Estimated by a model fitted to DFT

According to ML-r²SCAN+rVV10, P63/m LaBr3(11-20) on P42/mnm MgSb2O6(001) has an interface separation energy of 0.29 J/m².

According to ML-r²SCAN+rVV10, FeCo(110) [Pm-3m]/bismuth telluride (0001) [R-3m] (remark: this method failed a lab check: work of separation) has an interface separation energy of 1.28 J/m².